Neural-network predictions for known or invented materials (not simulated directly).

We ran ML-r²SCAN+rVV10 on tetragonal TiGa3(101) deposited on cubic BeSe(100), lattice match 2 (remark: this method failed a lab check) and found that its work of interfacial separation is 1.38 J/m2.

We ran ML-r²SCAN+rVV10 on antifluorite Mg2Si(110) deposited on cubic Ho2O3(100) (remark: this method failed a lab check) and found that its work of interfacial separation is 1.51 J/m2.

We ran ML-r²SCAN+rVV10 on hexagonal LaGa2(10-12) deposited on orthorhombic IrGe(001) (remark: this method failed a lab check) and found that its work of interfacial separation is 2.75 J/m2.

When R-3m Pt2Te3(0001) on Ia-3 La2O3(110) is calculated with ML-r²SCAN+rVV10 (remark: this method failed a lab check), the work of interfacial separation is 0.39 J/m2.

We ran ML-r²SCAN+rVV10 on L10 NbIr(110) deposited on tetragonal CdZnTe2(001) [zincblende (100)] (remark: this method failed a lab check) and found that its work of interfacial separation is 2.01 J/m2.

When P63/mmc MgMoN2(0001) on P42/ncm AuBr(001), fit 2 is calculated with ML-r²SCAN+rVV10 (remark: this method failed a lab check), the work of interfacial separation is 1.05 J/m2.

We ran ML-r²SCAN+rVV10 on chalcopyrite-type CuPN2(101) deposited on TiO2(100) (P4_2/mnm) (remark: this method failed a lab check) and found that its work of interfacial separation is 1.07 J/m2.

We ran ML-r²SCAN+rVV10 on fcc Co(111) deposited on zinc-blende AlSb(110) (remark: this method failed a lab check) and found that its work of interfacial separation is 2.15 J/m2.